At the ML-DFT-r2SCAN level, Fe₅Pt₈Pb₂Au(101̄) surface (Fddd) shows a r2SCAN-calculated hydrogen adsorption energy ΔE_H of -0.5 eV.
According to ML-DFT-r2SCAN, LaNb₄S₈(100) surface (C2/m) has a r2SCAN-calculated hydrogen adsorption energy ΔE_H of 0.0 eV.
At the ML model of the study of adsorption in HSE06 (starting from r²SCAN's structures) level, CaAs₃(001) surface (C2/m) shows a HSE06 adsorption energy of H₂O of -0.6 eV.
According to an ML model of the study of adsorption in HSE06+D4 (starting from r²SCAN's structures), the (20-1) surface of K2S2O7 (C2/c) has an E_ads(H) from HSE06+D4 of 1.5 eV.
According to ML-RPBE, the (0001) surface of Li2PtP2 (P-3m1) has an oxygen adsorption energy calculated with the RPBE functional of 0.3 eV.
At the ML-RPBE level, the (013) surface of BaCaMnS3 (Pnma) shows a sulfur adsorption energy calculated with the RPBE functional of -0.1 eV.
According to ML-RPBE, NiCrSe₄(011) surface (Cmcm) has a hydrogen adsorption energy calculated with the RPBE functional of 0.1 eV.
At the ML model of the study of adsorption in HSE06 (starting from r²SCAN's structures) level, HfSc₃Co₄Ag₁₂Pd₃(110) surface (Pmm2) shows an Ead of H using HSE06 of -0.6 eV.
According to ML-RPBE, Li₂LaTa₁₀MnOs₈(001) surface (Cm) has a *CO adsorption energy ΔE from RPBE of -2.1 eV.
According to ML-DFT-r2SCAN, MnRh₄Cu₃(011̄8) surface (R3̄m) has a r2SCAN-calculated hydrogen adsorption energy ΔE_H of -0.7 eV.
At the ML-DFT-r2SCAN level, Ba₈Ti₈AlGa₇(110) surface (P2₁3) shows a ΔE_ads(CH₃) at the r²SCAN level of -0.1 eV.
According to ML-RPBE, L21 Fe₂VSi(110) surface has a *CH₃ adsorption energy ΔE from RPBE of 0.4 eV.
According to ML-DFT-r2SCAN, La₉Zn₃SnC₂(111) surface (Cmm2) has a r2SCAN-calculated hydrogen adsorption energy ΔE_H of -1.0 eV.
According to an ML model of the study of adsorption in HSE06 (starting from r²SCAN+rVV10's structures), ZrGe₈Si₃Te₂₄(100) surface (P1) has an Ead of S using HSE06 of 0.1 eV.
According to an ML model of the study of adsorption in HSE06 (starting from r²SCAN's structures), the (001) surface of ScZrSb (I4/mmm) has a HSE06 adsorption energy of CO of -0.9 eV.
According to ML-RPBE, the (011) surface of Ta6Mn5Ru (Immm) has a chlorine adsorption energy calculated with the RPBE functional of -2.1 eV.
According to ML-RPBE, In₂Ge₆Te₃Se₉(100) surface (Pmm2) has a hydrogen adsorption energy calculated with the RPBE functional of 0.0 eV.
According to an ML model of the study of adsorption in HSE06+D4 (starting from r²SCAN's structures), N₃MnAl₃Si₂(101̄0) surface (P6̄2m) has a ΔE_ads(CH₃) at the HSE06-D4 level of 0.0 eV.
At the ML-DFT-r2SCAN level, Mg₃CdBeTe₅(101̄) surface (P2₁) shows a r2SCAN-calculated hydrogen adsorption energy ΔE_H of 1.5 eV.
At the ML-RPBE level, NC(110) surface (Fm3̄m) shows a sulfur adsorption energy calculated with the RPBE functional of 0.5 eV.
According to ML-RPBE, RuNiIn₆(100) surface (Pmn2₁) has a hydrogen adsorption energy calculated with the RPBE functional of -0.2 eV.
According to ML-DFT-r2SCAN, the (110) surface of Y3Ni6Ge2 (Im-3m) has a r2SCAN-calculated hydrogen adsorption energy ΔE_H of -1.3 eV.
At the ML-RPBE level, the (110) surface of DyPt4In (F-43m) shows a carbon adsorption energy calculated with the RPBE functional of 2.7 eV.
According to ML-DFT-r2SCAN, Ca₂CoSi(101̄) surface (P2₁/m) has a r2SCAN-calculated hydrogen adsorption energy ΔE_H of -0.7 eV.